At the ML-r²SCAN level, a single tin impurity atom in Pt shows an impurity solution energy relative to its pure element of -1.45 eV.
At the ML-r2SCAN+rVV10 level, the (0001) surface of BSiS3 in P-31m shows a VBM depth below vacuum of 6.27 eV.
At the ML-r²SCAN level, the calcium palladium rhodium silicide CaPdRh2Si in Imm2 shows a plasma frequency of 3.79 eV.
At the ML-r²SCAN level, a neutral O vacancy in copper ruthenium oxide Cu2RuO6 in P321 (μ_O at the O-rich limit) shows an E_form of 0.59 eV.
According to ML-r2SCAN+rVV10, ordered Sr0.5Ca0.5AgAs in P-3m1 has a conduction-band effective mass of 0.125 m_e.
According to ML-r²SCAN, the hafnium zirconium silicide HfZr2Si in P4_2/n has a modulus of rigidity of 65 GPa.
At the ML-r²SCAN level, the strontium zinc tin germanide Sr2ZnSnGe2 in P-1 shows a compression modulus of 45.9 GPa.
According to ML-r2SCAN+D3, a-AsSeS (atomic ratio As:Se:S = 32:56:12) (remark: a learned potential made the glass) has an estimated gap without tail states of 1.75 eV.
According to ML-r²SCAN, amorphous W35Te45Se20 (remark: a learned potential made the glass) has a low-frequency dielectric constant of 16.9.
According to ML-r²SCAN, the (11-20) surface plane of K3Hf4Zr2Cu9O18 in P6_3/mcm has a VBM depth below vacuum of 4.23 eV.
At the ML-r2SCAN+U level, CsSrFe3O6 in Pca21 shows a hole effective mass of 10.9 m_e.
According to ML-HSE, SbAs2 in C2/m has an estimated bandgap of 0.00 eV.
According to ML-DD-RSH-CAM, a Li interstitial in ordered In0.25Ga0.75N in Cm (remark: further charges may be stable) has a donor level (+1/0) above Ev of 2.50 eV.
According to ML-r²SCAN, the niobium platinum sulfide Nb2Pt3S8 in Pbam has an estimated bandgap of 0.74 eV.
At the ML-HSE06 on a learned potential's paths level, K diffusing interstitially in potassium platinum chloride K2PtCl4 in P4/mmm (ion charge: 1, path: the easiest) shows an Em of 0.45 eV.
At the ML-r2SCAN+rVV10 level, the Re(0001)–single-layer InSe interface shows an ideal work of separation (unrelaxed) of 2.33 J m⁻².
According to ML-HSE06 on a learned potential's paths, migration of the Ra vacancy in RaBiO(BO3) in Pnma (ion charge: 2, path: the easiest) has an Em of 2.16 eV.
According to ML-r2SCAN+rVV10 with HSE06 band edges, P63/mmc WS2(0001) on F-43m CdSe(100) has a hole barrier from WS2 into CdSe of 0.02 eV.
According to ML-r²SCAN, a single gallium impurity atom in alpha-Ta has an impurity solution energy relative to its pure element of -0.40 eV.
According to ML-r²SCAN, the nickel germanide Ni3Ge in Pm-3m has a direction-averaged coefficient of linear thermal expansion (CLTE) at 300 K of 12.2 ppm/K.
At the ML-r2SCAN+rVV10 level, the (0001) surface of Sr2SeS in R-3m shows a surface energy γ of 1.10 J m⁻².
According to ML-HSE06 + spin-orbit coupling, the GaSb0.875As0.125/Al0.3125Ga0.6875P0.125Sb0.875 heterojunction (substrate: In0.625Al0.375As(001)) (remark: this method failed a lab check) has an electron barrier from GaAs0.125Sb0.875 into Al0.3125Ga0.6875P0.125Sb0.875 of 0.25 eV.
According to ML-r²SCAN, the (11-24) surface plane of Y4InN2S in P-6m2 has a workfunction of 2.81 eV.
According to ML-r²SCAN, the titanium manganese silver arsenide Ti18Mn2AgAs6 in P-1 has a modulus of rigidity of 71 GPa.